Task: estimate the ML-r2SCAN result for the HfAl3/N-terminated diamond (110) interface.
Answer: interface energy 4.74 J/m²

Task: estimate the ML-r2SCAN result for the Ti5Ge3/Ge (110) interface.
Answer: interface energy 0.85 J/m²

Q: What does ML-r2SCAN give for the NbCrN/InGaAs2 (001) interface?
A: The interface energy is 0.39 J/m².

Task: estimate the ML-r2SCAN result for the Fe/β-Ga2O3 (001) interface.
Answer: interface energy 3.71 J/m²

Q: What does ML-r2SCAN give for the HfC/Ge (110) interface?
A: The interface energy is 0.90 J/m².

Q: What does ML-r2SCAN give for the PdGe/AlAs (001) interface?
A: The interface energy is 0.85 J/m².

Q: What does ML-r2SCAN give for the Ca2N/ZnTe (001) interface?
A: The interface energy is -1.27 J/m².

Q: What does ML-r2SCAN give for ScNiSi on InAs(001)?
A: The interface energy is 0.26 J/m².

Task: estimate the ML-r2SCAN result for the YAu/AlSb (001) interface.
Answer: interface energy -0.02 J/m²

Task: estimate the ML-r2SCAN result for the W5Si3/Si (110) interface.
Answer: interface energy 1.42 J/m²

Task: estimate the ML-r2SCAN result for the Ti2Ga3/GaN (10-10) interface.
Answer: interface energy 0.95 J/m²

Task: estimate the ML-r2SCAN result for BaGe on BP(110).
Answer: interface energy 0.91 J/m²

Task: estimate the ML-r2SCAN result for the CuS2/O-terminated diamond (110) interface.
Answer: interface energy 1.87 J/m²

Q: What does ML-r2SCAN give for ScNiGa2 on c-BN(001)?
A: The interface energy is 3.31 J/m².

Task: estimate the ML-r2SCAN result for the TiGe2/InGaAs2 (001) interface.
Answer: interface energy 0.85 J/m²

Q: What does ML-r2SCAN give for the Y3Ge5/Cd2SeTe (110) interface?
A: The interface energy is -0.50 J/m².

Q: What does ML-r2SCAN give for the ScAl3/AlGaSb2 (110) interface?
A: The interface energy is 0.87 J/m².

Task: estimate the ML-r2SCAN result for the Ru2Si/BP (110) interface.
Answer: interface energy 1.42 J/m²

Task: estimate the ML-r2SCAN result for the C49-TiSi2/CdZnTe2 (110) interface.
Answer: interface energy 1.00 J/m²

Task: estimate the ML-r2SCAN result for the Zr5Si3/c-BN (001) interface.
Answer: interface energy 3.40 J/m²

Task: estimate the ML-r2SCAN result for HfNi2Ga on CdS(0001).
Answer: interface energy -0.45 J/m²

Q: What does ML-r2SCAN give for the YSb/InAlAs2 (110) interface?
A: The interface energy is 0.19 J/m².

Task: estimate the ML-r2SCAN result for the VPd2/BeTe (001) interface.
Answer: interface energy 0.72 J/m²

Task: estimate the ML-r2SCAN result for Rh2Sn on c-BN(001).
Answer: interface energy 4.62 J/m²

Task: estimate the ML-r2SCAN result for the V2C/ZnO (10-10) interface.
Answer: interface energy 0.50 J/m²

Task: estimate the ML-r2SCAN result for the Pd3Pb/c-BN (001) interface.
Answer: interface energy 4.88 J/m²

Task: estimate the ML-r2SCAN result for the Eu/Ge (001) interface.
Answer: interface energy -2.10 J/m²

Task: estimate the ML-r2SCAN result for the Ru2B3/Si (110) interface, with As segregation.
Answer: interface energy 0.83 J/m²

Task: estimate the ML-r2SCAN result for the ZrSi/ZnO (0001) interface.
Answer: interface energy -2.32 J/m²

Task: estimate the ML-r2SCAN result for the Pd2Si/InP (001) interface.
Answer: interface energy 0.89 J/m²

Q: What does ML-r2SCAN give for the HfRh3/AlGaN2 (000-1) interface?
A: The interface energy is 1.57 J/m².

Task: estimate the ML-r2SCAN result for the RhPb2/AlGaAs2 (110) interface.
Answer: interface energy 0.65 J/m²